Surrogate-model predictions

Crystal; Functional; Remark; Work of separation [J/m²]
film of cubic AuZn(100) on rhombohedral AlF₃(011̄2); estimated r²SCAN+rVV10; this method failed a lab check: work of separation; 0.46
Pm-3m Sr3SnO(110) on F-43m ScPdSb(110); estimated r²SCAN+rVV10; this method failed a lab check: work of separation; 1.03
film of body-centered cubic Nb(110) on cubic MnS(100); estimated r²SCAN+rVV10; this method failed a lab check: work of separation; 2.21
Pnma PdGe(101) on Pm-3m HoHg(111); estimated r²SCAN+rVV10; -; 2.69